Machine-learning estimates:

[ML-DFT (r2SCAN)] amorphous Si-Sr-O-N (cation ratio Si:Sr = 77:23, N/(N+O) = 0.23) (remark: a learned potential made the glass): formation energy per atom (ΔEf) = -2.5 eV atom⁻¹
[ML-r2SCAN+D3] amorphous Ga–Ge–As–S (16 at.% Ga, 9 at.% Ge, 20 at.% As and 55 at.% S) (remark: a learned potential made the glass): formation energy per atom (ΔEf) = -0.3 eV atom⁻¹
[ML-r2SCAN+D3] amorphous Sb–S (37 at.% Sb and 63 at.% S) (remark: a learned potential made the glass): formation energy per atom (ΔEf) = -0.2 eV atom⁻¹
[ML-DFT (r2SCAN)] amorphous Sc60Si34Y6 oxide (remark: a learned potential made the glass): formation energy per atom (ΔEf) = -3.4 eV atom⁻¹
[ML-DFT (r2SCAN)] amorphous La-Si-Ta-O-N (cation ratio La:Si:Ta = 56:35:9, N/(N+O) = 0.4) (remark: a learned potential made the glass): formation energy per atom (ΔEf) = -2.6 eV atom⁻¹
[ML-DFT (r2SCAN)] amorphous Ge-La-Al-O-N (cation ratio Ge:La:Al = 83:11:6, N/(N+O) = 0.19) (remark: a learned potential made the glass): formation energy per atom (ΔEf) = -2.0 eV atom⁻¹
[ML-DFT (r2SCAN)] amorphous SiAlTaOx (Si:Al:Ta = 59:24:17) (remark: a learned potential made the glass): formation energy per atom (ΔEf) = -2.9 eV atom⁻¹
[ML-DFT (r2SCAN)] amorphous gallium tantalum oxide (Ta/(Ga+Ta) = 0.12) (remark: a learned potential made the glass): formation energy per atom (ΔEf) = -2.4 eV atom⁻¹